# Predictions of a model fitted to DFT for materials that may not exist (not simulated directly)

Formula  Symmetry  Method  Remark  Result
TaS2/1L-MoSi2N4 contact  -  ML-r2SCAN+rVV10  -  unrelaxed work of separation W_sep 0.3 J/m2
Li6Ge2O7  P-421m  ML-r²SCAN  -  hole effective mass m_h* 8 m₀
In0.25Ga0.75As0.25Sb0.75/In0.4375Al0.5625As0.1875Sb0.8125 interface grown on InAs(001)  -  ML-HSE06+SOC  this method failed a lab check  VBO (first layer relative to the second layer) 0.1 eV
tetragonal Zr5GaSn2(100) surface  I4/mcm  ML-RPBE  -  DFT-RPBE CO adsorption energy -2.7 eV
tetragonal zirconia-structured ZrO2(101) covered by La(111)  -  ML-r2SCAN+rVV10  this method failed a lab check  interfacial work of separation 1.7 J/m2
Fm-3m TaN(100) contact to Ia-3 Lu2O3(100)  -  ML-r2SCAN+rVV10 with HSE06 band edges  this method failed a lab check  electron injection barrier 1.6 eV
monoclinic LaPtTeS(102) surface  P21/c  ML-r2SCAN+rVV10  -  γ_surf 0.8 J/m2
Sr3Mg5Zn6  Immm  ML-r²SCAN  -  electrical resistivity at 300 K 31 μΩ cm
trigonal BiHgSe2Br  P31  ML-r2SCAN+rVV10  -  electron band mass 0.4 m₀
Al0.0625Ga0.9375Sb/Al0.125Ga0.875As0.3125Sb0.6875 on Al0.625Ga0.375As0.4375Sb0.5625(001)  -  ML-HSE06+SOC  this method failed a lab check  CBO (second layer relative to the first layer) -0.2 eV
RuNbTe4  P1  ML-r2SCAN+rVV10  -  ω_p 1.4 eV
Ba8Pt3S5  P4/mmm  ML-HSE  -  ε_s 17
trigonal Ba12Hf6Ge5TiO36  P-3m1  ML-r²SCAN  -  ε_s 29
orthorhombic SrNdN3  Pnc2  ML-r²SCAN  -  shear modulus G 40 GPa
rhombohedral Hf4GaSb3  R3  ML-r²SCAN  -  shear modulus G 61 GPa
orthorhombic Zn2GaAlO5  Ima2  ML-r²SCAN  -  predicted band-gap energy 2.3 eV
P42/nmc ZrO2(100) on top of Pcca BiGaO3(100)  -  ML-r2SCAN+rVV10  this method failed a lab check  interfacial work of separation 1.8 J/m2
Ni2Ge on 6H-SiC(0001)  -  ML-r2SCAN with HSE06 band edges  this method failed a lab check  electron injection barrier 1.1 eV
Fm-3m BaF2(111)/Fm-3m KBr(100) interface  -  ML-r2SCAN+rVV10 with HSE06 band edges  -  VBO (film relative to the substrate) -2.5 eV
monoclinic KRbLiAsO4  P21/m  ML-r²SCAN  -  electron band mass 0.5 m₀
monoclinic Ir3Al5  C2/c  ML-r²SCAN  -  shear modulus G 89 GPa
CdPd3Te4  C2/m  ML-r2SCAN+rVV10  -  shear modulus G 18 GPa
NbGaNiRh  Pmmm  ML-r²SCAN  -  incompressibility 211 GPa
orthorhombic Ge2SiO6  Ibam  ML-r2SCAN+rVV10  -  enthalpy of formation -2.2 eV/atom